Machine-learning estimates, not calculations

Task: estimate the estimated r2SCAN+rVV10 result for AgMg(110) on V₂C(111) (remark: this method has passed no lab check, and failed one on pairs that react).
Answer: work of separation 2.35 J/m²

Task: estimate the estimated r2SCAN+rVV10 result for Cu(110)/Ag₂SeO₄(001) (remark: this method failed a lab check: work of separation).
Answer: work of separation 1.62 J/m²

Task: estimate the estimated r2SCAN+rVV10 result for Mo₂N(101)/AlP(111)B (remark: this method failed a lab check: work of separation).
Answer: work of separation 3.14 J/m²

Task: estimate the estimated r2SCAN+rVV10 result for ZrSi₂(021)/Li₂Te(111) (remark: this method failed a lab check: work of separation).
Answer: work of separation 0.46 J/m²

Task: estimate the estimated r2SCAN+rVV10 result for Bi₂TeO₆(010)/RbLaO₂(10-14).
Answer: work of separation 1.25 J/m²

Task: estimate the estimated r2SCAN+rVV10 result for Co(0001) on LaB₆(111) (remark: this method has passed no lab check, and failed one on pairs that react).
Answer: work of separation 2.7 J/m²

Q: What does estimated r2SCAN+rVV10 give for PtSi(011)/Pb(100)?
A: The work of separation is 1.34 J/m².

Task: estimate the estimated r2SCAN+rVV10 result for ZrB₁₂(100)/TaB(010).
Answer: work of separation 4.86 J/m²

Q: What does estimated r2SCAN+rVV10 give for Mo₃Te₄(10-11)/BeSe(110) (remark: this method failed a lab check: work of separation)?
A: The work of separation is 0.29 J/m².

Q: What does estimated r2SCAN+rVV10 give for Na(110)/cubic C(110) (remark: this method failed a lab check: work of separation)?
A: The work of separation is 1.59 J/m².

Task: estimate the estimated r2SCAN+rVV10 result for Fm-3m YSe(100) on C2/m Pt3Si(11-1).
Answer: work of separation 2.63 J/m²

Task: estimate the estimated r2SCAN+rVV10 result for TiSi₂(010) [Cmcm]/AgScO₂(01-12) (remark: this method failed a lab check: work of separation).
Answer: work of separation 1.65 J/m²

Q: What does estimated r2SCAN+rVV10 give for Cu(001) on rutile-structured SiO₂(100) (remark: this method failed a lab check: a work of adhesion's change between two substrates)?
A: The work of separation is 0.46 J/m².

Task: estimate the estimated r2SCAN+rVV10 result for LaRh₂(110)/VTc(110).
Answer: work of separation 4.37 J/m²

Q: What does estimated r2SCAN+rVV10 give for La(001) on TaN-terminated Ta₂N(11−21) (remark: this method has passed no lab check, and failed one on pairs that react)?
A: The work of separation is 2.52 J/m².

Q: What does estimated r2SCAN+rVV10 give for Cs(100)/PdCu₃(111)?
A: The work of separation is 1.17 J/m².

Q: What does estimated r2SCAN+rVV10 give for NbSi₂(0001)/BaMoO₃(110)?
A: The work of separation is 1.69 J/m².

Q: What does estimated r2SCAN+rVV10 give for Y₅Si₃(10-10)/InAs(110) (remark: this method failed a lab check: work of separation)?
A: The work of separation is 1.94 J/m².

Q: What does estimated r2SCAN+rVV10 give for YP(100)/K(100)?
A: The work of separation is 0.44 J/m².

Q: What does estimated r2SCAN+rVV10 give for TmIn₃(110)/In₄Te₃(010) (remark: this method failed a lab check: work of separation)?
A: The work of separation is 0.88 J/m².

Task: estimate the estimated r2SCAN+rVV10 result for CoAl(110)/Nb₃B₄(001).
Answer: work of separation 4.19 J/m²

Task: estimate the estimated r2SCAN+rVV10 result for Fm-3m NdTe(100) on P213 CoSi(111).
Answer: work of separation 2.34 J/m²

Q: What does estimated r2SCAN+rVV10 give for Au(110)/Cu₂S(100) (remark: this method failed a lab check: work of separation)?
A: The work of separation is 1.18 J/m².

Task: estimate the estimated r2SCAN+rVV10 result for Ag(111)/Sn(101).
Answer: work of separation 1.51 J/m²

Task: estimate the estimated r2SCAN+rVV10 result for TaSb₂(001)/RbDyS₂(0001) (remark: this method failed a lab check: work of separation).
Answer: work of separation 0.37 J/m²

Q: What does estimated r2SCAN+rVV10 give for FeCo(110)/Sn(100)?
A: The work of separation is 2.79 J/m².

Q: What does estimated r2SCAN+rVV10 give for HfW₂(111)/NbRu(101)?
A: The work of separation is 5.34 J/m².

Task: estimate the estimated r2SCAN+rVV10 result for R-3m KPrO2(10-14) on Pa-3 SrN2O6(110).
Answer: work of separation 0.68 J/m²

Task: estimate the estimated r2SCAN+rVV10 result for Pnnm CuSe2(001) on P-3m1 Pr2O2Se(01-11) (remark: this method failed a lab check: work of separation).
Answer: work of separation 0.86 J/m²

Q: What does estimated r2SCAN+rVV10 give for Al(111)/MgTiO₃(0001) (remark: this method failed a lab check: work of separation)?
A: The work of separation is 1.35 J/m².

Q: What does estimated r2SCAN+rVV10 give for LaTe(100)/MgO(100) (remark: this method failed a lab check: work of separation)?
A: The work of separation is 0.42 J/m².

Task: estimate the estimated r2SCAN+rVV10 result for P63/mmc WSe2(0001) on Fm-3m K2PtCl6(111).
Answer: work of separation 0.28 J/m²